At the ML-r²SCAN level, a neutral vacant nickel site (Va_Ni) in Ni3Sn4 intermetallic [R-3m] (Ni-rich chemical potentials) shows a defect formation energy of 0.89 eV.
At the ML-r2SCAN+rVV10, without spin-orbit coupling, over all directions level, yttrium aluminum selenide (YAlSe3) [R-3] shows a mean electron mass of 0.78 m_e.
According to ML-r²SCAN, Mo with Re in solid solution (650 K) has a free energy of segregation to grain boundaries of -0.30 eV.
At the ML-r2SCAN+rVV10 level, melt-quenched amorphous In2O3–MgO (37.9 mol% In2O3, 62.1 mol% MgO) (remark: a learned potential made the glass) shows a density of 5.50 g/cm³.
At the ML-r²SCAN level, the (311) surface plane of AgAu4Bi intermetallic [F-43m] shows a surface energy of 0.76 J/m2.
At the ML-HSE06+SOC level, In0.6875Al0.3125As0.75Sb0.25/In0.5625Ga0.4375As0.75Sb0.25, (001) orientation, at the in-plane lattice constant of GaSb (remark: this method failed a lab check) shows an electron barrier from the first layer into the second of -0.29 eV.
According to an ML model of a dielectric-dependent hybrid+SOC, β-Al0.5Ga1.5O3/β-Al0.75In0.25GaO3 on β-In0.25Ga1.75O3(−201) (remark: this method failed a lab check) has an electron barrier from the first layer into the second of 0.23 eV.
At the ML-r²SCAN level, ThZrP2Rh2S12 [Pma2] (temperature: 300) shows a mean lattice thermal conductivity with one isotope of each element at 300 K by the Boltzmann equation in r2SCAN of 1.43 W/(m K).
According to ML-r2SCAN+rVV10 with HSE06 band edges, the silver(111)–rutile-type germanium dioxide (101) interface has an electron barrier of 0.47 eV.
According to ML-r2SCAN+rVV10, Rb4Au2SbP [Amm2] has an energy of formation of -0.55 eV/atom.
At the ML-r²SCAN level, CsTeO3 [P21/c] shows an energy of formation of -1.37 eV/atom.
According to ML-HSE06, TmOCl [P21/c] (remark: 4f levels left out) has a predicted band gap of 6.48 eV.
According to ML-r2SCAN+rVV10, melt-quenched amorphous Ga36Ge59Te5 (at.%) (remark: a learned potential made the glass) has a formation energy of 0.10 eV/atom.
At the ML-r2SCAN with HSE06 band edges level, the zinc selenide (110)/ScNi interface (remark: this method failed a lab check) shows an electron barrier of 0.44 eV.
According to ML-r2SCAN+rVV10, a neutral vacant strontium site (Va_Sr) in strontium molybdenum selenide (Sr2MoSe4) [I-42m] (Sr-rich chemical potentials) has a defect formation energy of 4.72 eV.
At the ML-HSE06 level, an indium dopant on a magnesium site (In_Mg) in calcium titanate-type magnesium aluminium oxide (remark: further charges may be stable) shows a transition level above valence band (0/-1) of 6.05 eV.